Formula & Space group & Theory & Result \\
\hline
Gd2SI & P63/mmc & ML-r2SCAN, quasi-harmonic to first order & mean linear thermal expansion at 300 K by r2SCAN 15.0 10⁻⁶/K \\
AgCo3 & P63/mmc & ML-r2SCAN, quasi-harmonic to first order & mean linear thermal expansion at 300 K by r2SCAN 15.6 10⁻⁶/K \\
Al2TiO5 & Cmcm, orthorhombic & ML-r2SCAN & mean linear thermal expansion at 300 K 6.8 ppm/K \\
Y2Te3 & C2/m, monoclinic & ML-r2SCAN & mean linear thermal expansion at 300 K 12.3 ppm/K \\